Estimates for ideal, clean interfaces

At the ML-predicted r²SCAN+rVV10 level, tetragonal Mo₃B₂(100)/α-Ge₃N₄(101̄0) (remark: this method failed a lab check: work of separation) shows an interfacial work of separation of 3.48 J m-2.
At the ML-predicted r²SCAN+rVV10 level, tetragonal Ta₂Si(101)/tetragonal Ta₂Ni(101) shows an interfacial work of separation of 6.58 J m-2.
At the ML-predicted r²SCAN+rVV10 level, tetragonal Mn₂Au(001)/cubic ZrRh₃(110) shows an interfacial work of separation of 4.26 J m-2.
According to ML-predicted r²SCAN+rVV10, face-centered cubic Ni(111)/orthorhombic Ag₅SbS₄(110) (remark: this method failed a lab check: work of separation) has an interfacial work of separation of 2.11 J m-2.
According to ML-predicted r²SCAN+rVV10, orthorhombic YSi(111)/cubic TiIr₃(100) has an interfacial work of separation of 4.34 J m-2.
According to ML-predicted r²SCAN+rVV10, monoclinic MoO₂(010)/cubic MgAl₂O₄(111) (remark: this method failed a lab check: work of separation) has an interfacial work of separation of 1.62 J m-2.
At the ML-predicted r²SCAN+rVV10 level, hexagonal Pd₂Ge(101̄0)/C15 YRh₂(110) shows an interfacial work of separation of 3.31 J m-2.
At the ML-predicted r²SCAN+rVV10 level, rhombohedral Bi(011̄2)/cubic RbBr(110) (remark: this method failed a lab check: work of separation) shows an interfacial work of separation of 0.22 J m-2.